Provenance: each value below was estimated by a machine-learned model emulating the named method, and none was calculated or measured. Some random noise has been added.

In this work, the interstitial detachment energy (cost of moving the added interstitial far from the cluster, all species neutral) for a single Ta interstitial attached to the vacancy-dopant cluster N2V in Si at the ML-predicted HSE06 level is 2.4 eV.
As for a single BiIn2V defect in Ge (remark: all defects neutral), the cumulative binding energy with ML-predicted HSE06 comes out at 3.7 eV.
In the case of Zn occupying one Si site at the Ti3Rh5 (relaxed from COD 1523696)/Si(110) interface (remark: an idealized interface), the best-site segregation energy from ML-predicted r2SCAN is -1.89 eV.
The ML-predicted HSE06 number for the binding energy (positive if they attract) (between neutral defects) of Pt_Sr-Mo_Ti in tetragonal strontium titanium oxide (No. 140) is 2.48 eV.
Evaluating the relaxed work of separation (impurity left on the energetically preferred surface) for Ba(110) in contact with Zr-ended ZrB2(0001) across an interface containing 8.7 O atoms per square nanometre (remark: not checked against measurements) with ML-predicted r2SCAN gives 1.4 J/m2.
The ML-predicted r²SCAN+rVV10 number for the relaxed separation work (lower of the values for leaving the impurity on the film or on the substrate) of the CuAu(101)/V2C(110) interface after the addition of an amount of P equivalent to 2/3 ML (remark: this method has passed no lab check, and failed one on pairs that react) is 1.4 J/m2.
Property: binding energy E_b for neutral defects (energy cost of separating the pair); system: a selenium–silver defect pair (Se_{N}–Ag_{i}) in wurtzite aluminum nitride; ML-predicted HSE06 value: -0.5 eV.
In the ML-predicted HSE06 description of a vacancy decorated with three S and one As on adjacent substitutional sites in diamond-cubic germanium, the total binding energy (energy released on assembling the neutral cluster from isolated neutral defects) is 8.15 eV.
At the ML-predicted r²SCAN+rVV10 level, the relaxed adhesion energy (work per area to split the interface, minimized over which surface keeps the impurity) for Re(0001) in contact with MoSi2(001) across an interface containing C at 2/3 monolayer coverage (remark: this method has passed no lab check, and failed one on pairs that react) is about 3.75 J/m2.
Question: For an Au dopant on an In site neighboring a Br dopant on an O site in IGZO (P2/m, long-range-ordered alloy), what is the binding energy of the complex (neutral defects, energy cost of separating the pair) in ML-predicted HSE06? Answer: 2.0 eV.
With exchange and correlation described by ML-predicted HSE06, the binding energy E_b (energy released on pairing) for neutral defects for a vacancy–Ru defect pair (V_O–Ru_Ge) in α-quartz germanium(IV) oxide is 2.66 eV.
The ML-predicted HSE06 value of the binding energy (positive if they attract) (between neutral defects) for sodium on a lattice site complexed with a chlorine interstitial defect (Na_C–Clᵢ) in diamond (carbon) is 7.1 eV.
